Rough figures, taken from calculations and perturbed at random

Compound & Symmetry & Case & Method & Remark & +4/+3 ionization level above the VBM [eV] \\
\hline
monoclinic HfO2 & P21/c & Al_Hf-N_O complex & approximate HSE06 & Al_Hf–N_O(+4) has rearranged away from the named sites & 0.95 \\